Estimates for ideal, clean interfaces

At the ML-estimated r2SCAN+rVV10 level, Fd-3m HfW2(111) on I4/mmm Pa(110) shows an interface separation energy of 5.29 J m-2.